Output of a DFT surrogate for real and hypothetical materials (not calculations):

compound & functional & result \\
\hline
Cmc21 Al4CO4(110) on C2/c LaNbO4(010) & ML-r2SCAN+rVV10 with HSE06 band edges & valence band lineup (Al$_4$CO$_4$ measured from LaNbO$_4$) 1.53 eV \\
orthorhombic KNbO$_3$(100)/hexagonal MoSe$_2$(0001) heterointerface & ML-r2SCAN+rVV10 with HSE06 band edges & valence band lineup (KNbO$_3$ measured from MoSe$_2$) -0.97 eV \\